Learned estimates of DFT results for real and hypothetical materials (not first-principles results)

compound	space group	theory	result
Ba-Rh-Al compound Ba2RhAl	P63/mmc, no. 194	ML-r²SCAN+rVV10	reflectivity at 550 nm 47.8 %
radium bismuth protactinium oxide (Ra2BiPaO6)	Fm-3m, no. 225	ML-r²SCAN	E_CB2 − E_CB1 0.12 eV